We used a machine-learned model to estimate what the named method would give for every value below; these are not calculations or measurements. Some random noise has been added.

Modelling Au(111) bonded to CuAl2-type Ta2Si(112) with 1.4e15 atoms/cm² of B in between (remark: this method has passed no lab check, and failed one on pairs that react) with estimated r2SCAN+rVV10, one finds that the relaxed work of adhesion is 2.4 J/m2.
In the estimated r2SCAN description of the Ag(111)/Mo-ended Mo3Si(001) (A15 structure) interface with H at 0.45 monolayer coverage (remark: not checked against measurements), the work of separation after relaxation is 1.55 J/m2.
The estimated HSE06 result for the binding energy (energy released when two neutral defects form a neutral pair) of the nearest-neighbour configuration of one Mn atom in place of a host Hf atom and Pd substituting for Hf in HfSiO4 is 1.6 eV.
Evaluating the film-substrate work of separation (including relaxation, with the impurity remaining on the surface where it is more stable) for an overlayer of Sn(100) on AlF3(01-12) (rhombohedral trifluoride structure) with a sheet density of 5.2e14 B atoms per cm² at the buried interface (remark: this method failed a lab check: a work of adhesion's change between two substrates) with estimated r2SCAN+rVV10 gives about 0.1 J/m2.
For NiAl(110) in contact with VSi2(11-21) (C40 structure) across an interface containing 9.5 B atoms per square nanometre (remark: not checked against measurements), the estimated r2SCAN work of separation (relaxed separated slabs minus the joined interface, per unit area, with the impurity on its preferred side) is 2.4 J/m2.
Checked the estimated HSE06 binding energy (drop in energy from two distant neutral defects to one neutral pair) for a defect pair in Ge (Fd-3m) with Mg occupying one Ge site next to a substitutional Ta atom and got 2.0 eV.
Estimated r2SCAN predicts the interface segregation energy (lowest-energy interface site minus semiconductor bulk site) for S on a host lattice site at an interface site in the Ir/SiGe(110) stack (remark: an idealized interface) to be -2.3 eV.
With exchange and correlation described by estimated r2SCAN, the segregation energy (final minus initial energy as the dopant leaves the semiconductor interior for the best interface site) for the TiSe/Si(001) heterointerface hosting an extra Pt atom between lattice sites (remark: an idealized interface) is -1.90 eV.
Entry for Ti-ended 211 MAX-type Ti2SC(0001) covered first with S at 0.44 monolayer coverage and then with Au(111) (remark: not checked against measurements): estimated r2SCAN relaxed interfacial work of separation = 0.6 J/m².
We report the estimated r2SCAN interfacial segregation energy (energy at the preferred interface site, taking the semiconductor interior as zero) for a single Mn interstitial at the plane of contact between amorphous Al2Mg2O5 and Si(001) (remark: an idealized interface; a learned potential made the glass) as -0.4 eV.
For a system consisting of RuAl(110) in contact with baddeleyite-type HfO2(111) across an interface containing an amount of F equivalent to 1/4 ML (remark: not checked against measurements), the estimated r2SCAN work of separation (relaxed, with the impurity staying on whichever surface gives the lower energy) is 1.1 J/m2.
The estimated HSE06 number for the binding energy (drop in energy from two distant neutral defects to one neutral pair) of the nearest-neighbour pair of one Zr atom in an interstitial position and H on a host lattice site in Ge (Fd-3m) is about 2.6 eV.
